SbO5As in C2/c / ML-hybrid DFT (HSE06) / electronic permittivity: 3.17
Ir(111) on LiYF4(112) (scheelite structure) / ML-r2SCAN+rVV10 with HSE06 band edges / electron barrier: 4.90 eV
LaZrO3 in Pnma / ML-r2SCAN, quasi-harmonic to first order / mean linear thermal expansion at 300 K by r2SCAN: 8.4 10⁻⁶/K
amorphous Ta24.3Sr6.2Al4La1.8O39.5N24.2 / ML-r2SCAN+rVV10 (remark: a learned potential made the glass) / Young's modulus: 108 GPa
cadmium neptunium silicide (CdNpSi4) in C2/c / ML-r2SCAN+U / bulk modulus: 77 GPa
barium vanadium oxide (Ba3VO6) in Cmc21 / ML-hybrid DFT (HSE06) / electronic permittivity: 3.81
AgTaP2 in P63mc / ML-r2SCAN+rVV10 / shear modulus: 44.9 GPa
strontium platinum oxide (Sr4Pt4O11) in P1 / ML-DFT (r2SCAN) / electronic permittivity: 5.68
Ni3B7O13Cl in R3c / ML-r2SCAN+U / estimated band gap: 3.84 eV
lithium chromium titanium sulfide (Li2Cr2TiS6) in C2/m / ML-r2SCAN and r2SCAN+rVV10 / static permittivity: 26.0
InGaAs (In fraction 0.5)/InAlAs (In fraction 0.3125) interface, strained to InAs (001) / ML-HSE06 + SOC (remark: this method failed a lab check) / electron barrier from the first layer into the second: 0.78 eV
Au2Ag14In15Ca3Sr2 in Cmc21 / ML-DFT (r2SCAN) / bulk modulus: 64 GPa
lanthanum nickel zinc phosphide (La2NiZnP4) in I-42d / ML-DFT (r2SCAN) / estimated band gap: 0.00 eV
Ta2Co on β-Ga2O3(-201) / ML-r2SCAN with HSE06 band edges (remark: this method failed a lab check) / electron barrier: -0.27 eV
intermetallic Pt4Ir in I4/m, (001) surface / ML-DFT (r2SCAN) / work function: 5.49 eV
β-Al0.5In0.5GaO3/β-(In0.125Ga0.875)2O3 interface, strained to β-Al0.75In0.5Ga0.75O3 (010) / an ML model of a dielectric-dependent hybrid + SOC (remark: this method failed a lab check) / electron barrier from the first layer into the second: -0.15 eV